Estimates, from a fitted model

For each compound: ML-estimated formation enthalpy [eV atom⁻¹]; ML-estimated thermal conductivity κ [W/(cm K)]; ML-estimated Debye temperature [kelvins]
FeAs3Se9, -0.14, 0.0160, 173
C7BrN3, 0.46, 0.055, 219
Ti2Sb, -0.58, 0.097, 265
ordered K0.5Li0.5, 0.00, 0.55, 153
Mn2Nd, -0.04, 0.0352, 231
Al2Si, 0.00, 0.68, 453
Zr3P2, -1.38, 0.085, 368
PdGe2, -0.34, 0.246, 257
Se0.96Te0.04, 0.02, 0.0105, 153
Pd7Sn, -0.28, 0.347, 261
Sn2In2O7, -1.91, 0.0438, 474
ZrSi2GeO8, -3.00, 0.065, 688
AgNdF4, -3.25, 0.0132, 285
TcCs2Cl6 (Fm-3m), -1.67, 0.0071, 144
Ga5AgTe8, -0.42, 0.0154, 196
Si7Co3, -0.32, 0.404, 586